Learned estimates of DFT results for possibly hypothetical materials (not first-principles results)

Within ML-r²SCAN, Ba4Sc2Cu2O9 in P-4n2 is found to have a conduction-band effective mass of 3.5 m₀.
TaPd3 on ZnS(110) was studied in ML-r2SCAN with HSE06 band edges (remark: this method failed a lab check), where its Schottky barrier Φn equals 1.41 eV.
Within ML-r2SCAN+rVV10 with HSE06 band edges, a Mg-on-Ga substitution (MgGa) in GaTeCl in Pnnm (remark: further charges may be stable) is found to have a charge-state transition level (-/0) referenced to the VBM of 0.93 eV.
Sr0.5Pb0.5HfO3/BaTiO3 on SrTiO3(001) was studied in an ML model of a dielectric-dependent hybrid with spin–orbit coupling (remark: this method failed a lab check), where its conduction-band offset (BaTiO3 minus Sr0.5Pb0.5HfO3) equals -1.28 eV.
Within ML-HSE, Ca2BeV2O8 in P21/c is found to have a predicted VBM–CBM gap of 5.08 eV.
amorphous HfLaZrOxNy (Hf:La:Zr = 36:33:31, O:N = 56:44) was studied in ML-r2SCAN+rVV10 (remark: a learned potential made the glass), where its energy of formation equals -2.79 eV atom⁻¹.
Within ML-r²SCAN, the interface between crystalline Hf3WN4 and amorphous ZrO2, with 7 interfacial O atoms per nm² (remark: a learned potential made the glass; this method failed a lab check) is found to have a Φm,eff of 4.16 eV.
amorphous BLaO3 on GaN was studied in ML-r2SCAN with hybrid band edges (remark: a learned potential made the glass; this method failed a lab check), where its conduction-band offset ΔEc (BLaO3 relative to GaN) equals 2.64 eV.
Ir(001) on IrO2(100) (rutile structure) was studied in ML-r2SCAN+rVV10 (remark: this method failed a lab check), where its ideal work of separation equals 3.49 J m⁻².
the junction between Ga0.0625In0.9375As and Ga0.625Al0.375Sb, strained to In0.9375Ga0.0625As (001) was studied in ML-HSE06 with spin–orbit coupling (remark: this method failed a lab check), where its conduction-band offset (Al0.375Ga0.625Sb minus In0.9375Ga0.0625As) equals 1.26 eV.
PdAs2 on a Si(110) substrate was studied in ML-r2SCAN with HSE06 band edges (remark: this method failed a lab check), where its Schottky barrier Φn equals 0.60 eV.
SrCuCrSe3 in P1 was studied in ML-HSE, where its predicted VBM–CBM gap equals 1.03 eV.
the junction between In0.0625Al0.5625Ga0.375As and Sn0.09375Ge0.90625, strained to Si0.25Ge0.75 (001) was studied in ML-HSE06 with spin–orbit coupling (remark: this method failed a lab check), where its valence-band offset (In0.0625Al0.5625Ga0.375As minus Ge0.90625Sn0.09375) equals -1.09 eV.
Within ML-r2SCAN+rVV10, Cs3Ba7N in P4/mbm is found to have a predicted VBM–CBM gap of 0.00 eV.
Within an ML model of a dielectric-dependent hybrid with spin–orbit coupling, the junction between KTaO3 and Pb0.5Sr0.5SnO3, strained to LSAT (001) (remark: this method failed a lab check) is found to have a valence-band offset (KTaO3 minus Sr0.5Pb0.5SnO3) of -0.94 eV.
Within ML-HSE06 with spin–orbit coupling, Hg0.3125Zn0.6875Te/Al0.4375Ga0.5625Sb on GaSb(001) (remark: this method failed a lab check) is found to have a conduction-band offset (Al0.4375Ga0.5625Sb minus Hg0.3125Zn0.6875Te) of 0.32 eV.